film of fcc Co(100) on delafossite PtCoO2(0001), lattice match 2 by ML-r2SCAN+rVV10 -> ΔΦ (Co relative to PtCoO2) -0.7 eV
Ti5Rh4In (P4/mmm) by ML-DFT (r2SCAN) -> optical absorption per unit volume of a small spherical particle in water between 400 and 700 nm 11 μm²/μm³
Mn3IF5 (Cm, #8) by ML-r2SCANh -> max. atomic moment 4 Bohr magnetons
tetragonal SrMoO4(112) covered by cubic Fe(110) by ML-r2SCAN+rVV10 with HSE06 band edges (remark: this method failed a lab check) -> p-type Schottky barrier 4.5 eV
intermetallic Fe4Ag21W4Au3 (Fd-3m, #227) by ML-DFT (r2SCAN) -> plasmonic quality factor −ε1/ε2 at 633 nm 0.5
tungsten manganese boride WMn3B4 (Pm, #6) by ML-DFT (r2SCAN) -> cv at 298 K 0.36 J/(g K)
intermetallic Sr2In15Ru2 (R-3m, #166) by ML-DFT (r2SCAN) -> ε2^inter(2 eV) 30
MgSb2Te4 (C2/m, #12) by ML-r2SCAN+rVV10 -> vibrational free energy at 1000 K -521 meV/atom